A fitted model's guesses for known or invented materials (not simulated directly)

Calculations on Rh₃Se(112) (No. 63) with an ML model of the study of adsorption in HSE06+D4 (starting from r²SCAN+rVV10's structures) yield a hydrogen adsorption energy E_ads at the HSE06-D4 level of -0.70 eV. With ML-r2SCAN, we obtain for Pd₂RhAs₆(010) (No. 61) a r²SCAN adsorption energy of OH of 0.03 eV. With ML-r²SCAN+U+rVV10, we obtain for HErCl₆ (No. 166) an electron band mass of 1.74 m_e. Calculations on In₂Ba₂O₅(110) (No. 123) (from the bulk band edges) with ML-HSE06 yield an ionization potential of 4.76 eV. With ML-RPBE, we obtain for In₂CuHf₂(211) (No. 127) an E_ad of O using RPBE of -2.57 eV. Calculations on Ge₂₈Sb₂₅Te₄₃Se₄ glass with ML-r²SCAN+rVV10 (remark: a learned potential made the glass) yield a density ρ of 5.67 g/cm^3. With ML-r²SCAN, quasi-harmonic to first order, we obtain for HgHf₃N (No. 164) an average linear CTE at 300 K (r2SCAN) of 7.8 10⁻⁶/K. With ML-r²SCAN with HSE06's shift, we obtain for amorphous C56Al44 oxide (remark: a learned potential made the glass; this method failed a lab check) a predicted Tauc optical gap of 6.38 eV.